Machine-learning estimates, not calculations

Pt₂Si(112) (I4/mmm)/PtCoO₂(112̄0) (R3̄m) / ML-predicted r2SCAN+rVV10 / ideal work of separation 2.24 J/m2